crystal & theory & remark & electron injection barrier [eV] \\
\hline
NbGa$_3$ (101) on top of tetragonal BaTiO$_3$ (100) & ML-r²SCAN+rVV10 with HSE06 band edges & this method failed a lab check & 0.18 \\
Sn (110) on top of GeS$_2$ (001) & ML-r²SCAN+rVV10 with HSE06 band edges & this method failed a lab check & 1.01 \\
LaMg (110) on top of MgAl$_2$O$_4$ (110) & ML-r²SCAN+rVV10 with HSE06 band edges & this method failed a lab check & 2.49 \\
Fm-3m NiSi2(111) on Ia-3 Dy2O3(110) & ML-r²SCAN+rVV10 with HSE06 band edges & this method failed a lab check; 4f levels left out & 1.45 \\
LaMg (110) on top of Bi$_2$Te$_3$ (0001) & ML-r²SCAN+rVV10 with HSE06 band edges & this method failed a lab check & -0.62 \\
PtIn$_2$ (111) on top of CaF$_2$ (111) & ML-r²SCAN+rVV10 with HSE06 band edges & this method failed a lab check & 3.24 \\
LaMg$_2$ (110) on top of Na$_3$OCl (110) & ML-r²SCAN+rVV10 with HSE06 band edges & this method failed a lab check & 0.14 \\
Ti$_6$O (10-11) on top of ScF$_3$ (100) & ML-r²SCAN+rVV10 with HSE06 band edges & this method failed a lab check & 1.57 \\
Pt (111) on top of MnPS$_3$ (001) & ML-r²SCAN+rVV10 with HSE06 band edges & this method failed a lab check & 1.22 \\
tetragonal YSi$_2$ (101) on top of ZrGeTe$_4$ (010) & ML-r²SCAN+rVV10 with HSE06 band edges & this method failed a lab check & 0.35 \\
Pm-3m TbHg(110) on Fm-3m MnSe(100) & ML-r²SCAN+rVV10 with HSE06 band edges & this method failed a lab check; 4f levels left out & 0.89 \\
Y$_2$C (0001) on top of KSmS$_2$ (10-11) & ML-r²SCAN+rVV10 with HSE06 band edges & this method failed a lab check; 4f levels left out & 0.18 \\
Fm-3m LaBi(100) on P63mc AlN(10-10) & ML-r²SCAN+rVV10 with HSE06 band edges & this method failed a lab check & 2.65 \\
Pm-3m ScPd3(100) on R-3m B(10-11) & ML-r²SCAN+rVV10 with HSE06 band edges & this method failed a lab check & 1.60 \\
Ti$_3$InN (110) on top of As$_2$O$_5$ (100) & ML-r²SCAN+rVV10 with HSE06 band edges & this method failed a lab check & 0.05 \\
Cmcm NbB(010) on Fm-3m RbF(100), fit 2 & ML-r²SCAN+rVV10 with HSE06 band edges & this method failed a lab check & 0.46 \\
TiSi$_2$ (010) [Fddd] on top of cubic CdSe (110) & ML-r²SCAN+rVV10 with HSE06 band edges & this method failed a lab check & -0.16 \\
WSi$_2$ (101) on top of Na$_2$S (110), fit 3 & ML-r²SCAN+rVV10 with HSE06 band edges & this method failed a lab check & 0.59 \\
ZrB$_2$ (10-11) on top of BeO (11-20) & ML-r²SCAN+rVV10 with HSE06 band edges & this method failed a lab check & 4.70 \\
I4/mmm Pt2Si(112) on P4mm PbTiO3(100) & ML-r²SCAN+rVV10 with HSE06 band edges & this method failed a lab check & 0.93 \\
Cmcm NiB(010) on P-4m2 InGaAs2(100) [zincblende (110)], fit 3 & ML-r²SCAN+rVV10 with HSE06 band edges & this method failed a lab check & 0.08 \\
Cmcm NbB(001) on Cmce KO(110) & ML-r²SCAN+rVV10 with HSE06 band edges & this method failed a lab check & 1.87 \\
TaMoN (001) on top of Si (110), fit 4 & ML-r²SCAN+rVV10 with HSE06 band edges & this method failed a lab check & 0.95 \\
Fe (110) on top of SiSe$_2$ (100) & ML-r²SCAN+rVV10 with HSE06 band edges & this method failed a lab check & 1.15 \\
SrSn (010) on top of SrCO$_3$ (101) & ML-r²SCAN+rVV10 with HSE06 band edges & this method failed a lab check & 0.92 \\
Pnma Cr3C(001) on P3121 B2O3(01-11) & ML-r²SCAN+rVV10 with HSE06 band edges & this method failed a lab check & 3.05 \\
Zr (10-10) on top of rhombohedral MoS$_2$ (0001) & ML-r²SCAN+rVV10 with HSE06 band edges & this method failed a lab check & 0.64 \\
W$_2$B (001) on top of InGaP$_2$ (100) [zincblende (110)] & ML-r²SCAN+rVV10 with HSE06 band edges & this method failed a lab check & 0.64 \\
TiAlN$_2$ (110) [rock salt (100)] on top of BeSe (110) & ML-r²SCAN+rVV10 with HSE06 band edges & this method failed a lab check & 0.87 \\
TaO$_2$ (110) on top of As$_2$Se$_3$ (010) & ML-r²SCAN+rVV10 with HSE06 band edges & this method failed a lab check & 0.96 \\
FePt (001) on top of ScPdSb (110), fit 2 & ML-r²SCAN+rVV10 with HSE06 band edges & this method failed a lab check & 0.40 \\
Ni$_3$Si (110) on top of CuInTe$_2$ (110) & ML-r²SCAN+rVV10 with HSE06 band edges & this method failed a lab check & 0.33 \\